Crystal & Symmetry & Case & Theory & Defect formation enthalpy ΔH$_f$ [eV] \\
\hline
Cd2SnGeP4 & I-4 & neutral P vacancy, P-rich & ML-r2SCAN meta-GGA & 1.8 \\